# Estimates from a network trained on simulations (not calculations)

Formula, Space group, Case, Method, Remark, Result
orthorhombic Nb2 O6 Sr1, Pbam, "Sr interstitial migration, ion charge: 2, path: the easiest", ML-HSE06 on a learned potential's paths, -, migration barrier 2.94 eV
SrTiO3–NaTaO3 heterointerface (substrate: Sr0.5Pb0.5Ti0.75Ge0.25O3(001)), -, -, an ML model of a dielectric-dependent hybrid with spin–orbit coupling, this method failed a lab check, electron barrier from the first layer into the second 0.33 eV
film of RbNdSe2 (10-14) on Ba4Sb2O (001), -, -, ML-r²SCAN+rVV10 with HSE06 band edges, 4f levels left out, valence offset (film less substrate) -1.50 eV
monoclinic Ca3 Li6 O12 Si1 Sn2, P2/m, -, ML-r2SCAN, -, formation energy -2.49 eV/atom